Predictions of a model fitted to DFT for known or invented materials:

Formula & Symmetry & Theory & Result \\
\hline
Sr$_5$O$_4$Te & I$\bar{4}$, No. 82 & ML-r2SCAN & effective mass of holes 1.60 m0 \\
ZrTiTe$_7$Se$_8$O$_{35}$ & P4$_1$, No. 76 & ML-r2SCAN & effective mass of holes 8.2 m0 \\
Li$_3$Y$_4$AgBi$_8$S$_{20}$ & P2/c, No. 13 & ML-r2SCAN+rVV10 & effective mass of holes 1.03 m0 \\
K$_4$CaBr$_6$ & R$\bar{3}$c, No. 167 & ML-r2SCAN+rVV10 & effective mass of holes 6.4 m0 \\
RbLiTlCrBr$_3$Cl$_3$ & P$\bar{3}$m1, No. 164 & ML-r2SCAN+U & effective mass of holes 1.73 m0 \\
CsKSnS3 & C2/m & ML-r2SCAN+rVV10 & effective mass of holes 2.95 m0 \\
Cs$_4$LiMg$_4$H$_{13}$ & P4/nmm, No. 129 & ML-r2SCAN & effective mass of holes 1.27 m0 \\
Cs3Al7In2As10 & Pbcm & ML-HSE06 with spin-orbit coupling where it matters, averaged at 300 K, over all directions & HSE06 mean hole effective mass m$_h$* 0.77 m0 \\
Li3FeSc2O6 & C2/m & ML-r2SCAN+U & effective mass of holes 4.1 m0 \\
MgCd3Te4 & P-43m & ML-r2SCAN & effective mass of holes 0.71 m0 \\
Ge$_6$H$_7$BrO$_4$ & P$\bar{1}$, No. 2 & ML-r2SCAN+rVV10 & effective mass of holes 2.14 m0 \\
Hg$_3$TeS$_2$ & Cc, No. 9 & ML-HSE06 + SOC & effective mass of holes 0.58 m0 \\
Ca$_2$CoRuO$_6$ & P2$_1$/c, No. 14 & ML-r2SCAN+U & effective mass of holes 3.4 m0 \\
CsRb3Au2P2 & P4/mbm & ML-r2SCAN+rVV10 & effective mass of holes 1.40 m0 \\
Sr$_3$P$_2$H$_4$ & P$\bar{4}$3m, No. 215 & ML-r2SCAN+rVV10 & effective mass of holes 0.98 m0 \\
CdGa2Te2Se2 & P1 & ML-r2SCAN+rVV10 & effective mass of holes 0.54 m0 \\
Na$_2$In$_2$Te$_3$O & C2, No. 5 & ML-r2SCAN+rVV10 & effective mass of holes 0.68 m0 \\
RbKTiS$_3$ & C2/c, No. 15 & ML-r2SCAN & effective mass of holes 1.11 m0 \\
RbScSe2 & R-3m & ML-r2SCAN+rVV10, without spin-orbit coupling, averaged at 300 K, over all directions & avg. m$_h$* 0.58 m0 \\
NaNpSnBr$_7$ & Cmc2$_1$, No. 36 & ML-r2SCAN+rVV10 & effective mass of holes 1.94 m0 \\
K$_3$V$_5$O$_{14}$ & I$\bar{4}$2d, No. 122 & ML-r2SCAN & effective mass of holes 13.4 m0 \\
KNaTmTaO5 & P4/nmm & ML-r2SCAN & effective mass of holes 1.67 m0 \\
RbKCuP & C2, No. 5 & ML-r2SCAN+rVV10 & effective mass of holes 2.49 m0 \\
Sc3Fe6Sb3Te10S5 & P1 & ML-r2SCAN+rVV10 & effective mass of holes 3.23 m0 \\
ordered Ba$_{0.5}$Sr$_{0.5}$RuS$_2$O$_2$ & P$\bar{1}$, No. 2 & ML-r2SCAN & effective mass of holes 4.3 m0 \\
CsTl2VCl6 & P-1 & ML-r2SCAN+U+rVV10 & effective mass of holes 8.1 m0 \\
Sn5Ge5Se4S6 & P-4 & ML-r2SCAN, averaged at 300 K, over all directions & avg. m$_h$* 0.69 m0 \\
La$_3$BiS$_6$ & P2$_1$/m, No. 11 & ML-r2SCAN & effective mass of holes 1.94 m0 \\
C$_{13}$H$_{12}$Br$_2$N$_2$Ga & P$\bar{1}$, No. 2 & ML-r2SCAN+rVV10 & effective mass of holes 7.0 m0 \\
Ba$_2$YF$_7$ & C2/c, No. 15 & ML-r2SCAN & effective mass of holes 14.6 m0 \\
KHg$_5$Br$_{11}$ & C2/m, No. 12 & ML-r2SCAN+rVV10 & effective mass of holes 2.76 m0 \\
Ba$_{16}$Mn$_7$CoN$_{24}$ & P4/nnc, No. 126 & ML-r2SCAN & effective mass of holes 4.6 m0 \\